Surrogate-model predictions

We ran estimated HSE06 hybrid DFT on the Na(i)-Te(O) complex in tetragonal rutile tin dioxide and found that its binding energy Eb ((Te(O)-Na(i))^{5+} formed from Te(O)^{4+} + Na(i)^{+}, isolated defects minus complex) is -0.79 eV.
We ran ML-HSE06 hybrid DFT on B on Si's site next to Br on O's site in α-quartz SiO2 (P3221) and found that its binding energy Eb (EF at the CBM, isolated defects minus complex) is -0.26 eV.
When the Li(i)-C(i) complex in alpha-tin monoxide is calculated with ML-HSE06 hybrid DFT, the binding energy Eb (EF at the VBM, isolated defects minus complex) is -0.1 eV.
When the Si(C)-Mo(Si) complex in 4H-silicon carbide is calculated with ML-estimated HSE06 hybrid DFT, the binding energy Eb (EF at the CBM, isolated defects minus complex) is 0.65 eV.